monoclinic Cd3Zn3Sc2P6 (111) [No. 11] by ML-DFT-r2SCAN -> valence band maximum below the vacuum level 4.62 eV